| compound | symmetry | method | E_onset (direct absorption, α = 10/μm) [eV] |
|---|---|---|---|
| AgGaTe2 | I-42d | ML-r2SCAN shifted to the HSE06 gap | 2.31 |
| potassium trifluorozincate | Pm-3m, No. 221 | ML-r2SCAN shifted to the HSE06 gap | 8.42 |
| Y₁₅H₂₄Cl₂FeBr₂₄Pt₈ | R3, No. 146 | ML-r2SCAN+rVV10 shifted to the HSE06 gap | 2.35 |
| BiAlSeS₂ | Pbca, No. 61 | ML-r2SCAN shifted to the HSE06 gap with spin–orbit coupling | 2.37 |
| KAgPtBr₆ | P312, No. 149 | ML-r2SCAN+rVV10 shifted to the HSE06 gap | 2.44 |
| BaCaMnSnO₆ | P2₁/c, No. 14 | ML-r2SCAN+U shifted to the HSE06 gap | 3.16 |
| Ra₂YNbO₆ | P2₁/c, No. 14 | ML-r2SCAN shifted to the HSE06 gap | 5.01 |
| Cs₂TcO₃F₃ | Immm, No. 71 | ML-r2SCAN+rVV10 shifted to the HSE06 gap | 4.77 |
| BiGaO₃ | R-3, No. 148 | ML-r2SCAN shifted to the HSE06 gap | 4.63 |
| Zn₂₀H₂₈Cl₈Na₂NiO₆ | P-1, No. 2 | ML-r2SCAN+rVV10 shifted to the HSE06 gap | 4.62 |
| CsYTe₄ | P4/nbm, No. 125 | ML-r2SCAN+rVV10 shifted to the HSE06 gap | 2.07 |
| Sr2ThF8 | I4/mmm | ML-r2SCAN shifted to the HSE06 gap with spin–orbit coupling | 9.44 |